ML estimates for real and hypothetical materials (not first-principles results)

BaPb4Se5 [I4/m] by ML-r2SCAN+rVV10 -> formation enthalpy -1.00 eV/atom
LaBiSe3 [Pnma] by ML-r2SCAN+rVV10 -> formation enthalpy -1.39 eV/atom